Formula	Space group	Method	Hole effective mass [m_0]
Co3 Cu2 I20 K10	Pmmm	ML-r2SCAN+U+rVV10	2.79
Ca1 Cu1 F6 Sr1	P3̄1c	ML-DFT (r2SCAN)	46
Cr5 La1 O9	Cm	ML-DFT (r2SCAN)	12.7
Cd2 Hf3 O16 Pb3 Zn2	P1	ML-DFT (r2SCAN)	3.9
Sr6MgHf(BO3)6	R-3	ML-DFT (r2SCAN)	12.1
S4 Sb1 V1	P1	ML-r2SCAN+rVV10	2.29
Li2BiSbTe4	P2/m	ML-r2SCAN+rVV10	0.45
Cl4 H3 K1	R3̄c	ML-DFT (r2SCAN)	4.0